Surrogate-model predictions

formula; theory; remark; interfacial work of separation [J/m^2]
hexagonal Mg(10-10) on tetragonal Nb4N5(100); ML-estimated r²SCAN+rVV10; -; 2
P-6m2 WC(10-11) on Pm-3m TmIn3(110); ML-estimated r²SCAN+rVV10; -; 2.71
L10 NbIr(110) on monoclinic HfS3(001); ML-estimated r²SCAN+rVV10; this method failed a lab check: work of separation; 2.03
WC-type MoP(10-11) on orthorhombic ZrSi(111); ML-estimated r²SCAN+rVV10; -; 3.4
monoclinic TaSb2(10-1) on hexagonal Tm(0001); ML-estimated r²SCAN+rVV10; -; 2.52
tetragonal MnIr(112) on TiO2(101) (I4_1/amd); ML-estimated r²SCAN+rVV10; this method failed a lab check: work of separation; 1.66
cubic ZnSe(111)B on cubic GaAs(111)A; ML-estimated r²SCAN+rVV10; -; 1.7
tetragonal MnIr(110) on monoclinic AlNbO4(20-1); ML-estimated r²SCAN+rVV10; this method failed a lab check: work of separation; 1.09
bcc V(111) on fluorite-type NiSi2(110); ML-estimated r²SCAN+rVV10; -; 4.13
orthorhombic Pb3O4(100) on tetragonal AlGaAs2(100) [zincblende (110)]; ML-estimated r²SCAN+rVV10; -; 1.48
orthorhombic GeSe(001) on rhombohedral NdAlO3(01-12); ML-estimated r²SCAN+rVV10; -; 0.96
Pm-3n Mo3Ga(110) on P21/m Nb2Se3(10-1); ML-estimated r²SCAN+rVV10; -; 2.3